Learned estimates of DFT results for materials that may not exist.

ML-r2SCAN with HSE06 band edges predicts that CoSb on Si(001), with segregated O (remark: this method failed a lab check) has an electron injection barrier of 0.59 eV. ML-r2SCAN with HSE06 band edges gives diamond(100) contacted by Fe5Si3 (remark: this method failed a lab check) an electron injection barrier of 4.37 eV. ML-r2SCAN with HSE06 band edges gives O-terminated diamond(110) contacted by Zr5Si3 (remark: this method failed a lab check) an electron injection barrier of 3.14 eV. ML-r2SCAN with HSE06 band edges gives SiGe(110) contacted by cobalt (remark: this method failed a lab check) an electron injection barrier of 0.71 eV. ML-r2SCAN with HSE06 band edges predicts that silicon(111) contacted by copper(II) sulfide, with segregated Sn (remark: this method failed a lab check) has an electron injection barrier of 0.38 eV. ML-r2SCAN with HSE06 band edges predicts that V3Sb on AlGaN2(000-1) (remark: this method failed a lab check) has an electron injection barrier of 1.65 eV. ML-r2SCAN with HSE06 band edges predicts that AlGaAs2(001) contacted by PdCu3 (remark: this method failed a lab check) has an electron injection barrier of 0.95 eV. ML-r2SCAN with HSE06 band edges predicts that MoRh3 on InP(001) (remark: this method failed a lab check) has an electron injection barrier of 0.43 eV.